| Formula | Space group | Theory | Electron band mass [m₀] |
|---|---|---|---|
| RuCaCl6 | No. 162 | ML-r²SCAN+rVV10 | 14 |